Values estimated by a neural network (not simulated directly):

* (10-13)-oriented titanium nitride surface [P6_3/mmc]: ML-GGA-PBEsol surface energy σ 2.43 J/m2
* CeYPaO6 [P1], (100) surface: ML-r²SCAN surface energy σ 1.12 J/m2
* Pt-Pd-Pa-Nb compound Pt2Pd4PaNb [R-3m], (01-12)-oriented surface: ML-r²SCAN surface energy σ 1.60 J/m2
* barium vanadium fluoride BaV2F12 [C2], (100)-oriented surface: ML-r2SCAN+rVV10 surface energy σ 0.15 J/m2
* In-Sn-Bi compound InSnBi2 [P4/mmm], (101)-oriented surface: ML-r2SCAN+rVV10 surface energy σ 0.45 J/m2
* Ca3MnN3 [R-3], (01-12) surface: ML-r²SCAN surface energy σ 0.93 J/m2
* (22-1)-oriented Zn16Ge7CO40 surface [Cm]: ML-r²SCAN surface energy σ 0.83 J/m2
* Ir-In-Sn compound IrIn2Sn [Cmcm], (100)-oriented surface: ML-r²SCAN surface energy σ 0.80 J/m2